Machine-learning estimates, not calculations

surrogate r2SCAN+rVV10 run on P6/mmm YSi2(10-11) on Pbam Ru5Si3(110) finished: separation work = 3.7 J/m2
surrogate r2SCAN+rVV10 run on Pmmn Cu3Al(100) on Pm-3m TbHg(110) finished: separation work = 2.44 J/m2
surrogate r2SCAN+rVV10 run on Sb₂S₃(100)/SrNb₂O₆(010) interface finished: separation work = 0.6 J/m2
surrogate r2SCAN+rVV10 run on Be(0001)/NaF(110) (remark: this method failed a lab check: a work of adhesion's change between two substrates) finished: ideal work of separation (W_sep) = 0.54 J/m2